Estimates for ideal, clean interfaces

ML-estimated r²SCAN+rVV10 predicts that P63/mmc WSe2(0001) on R-3m KErS2(10-14) has a work per unit area to separate the interface into two free surfaces of 0.32 J/m².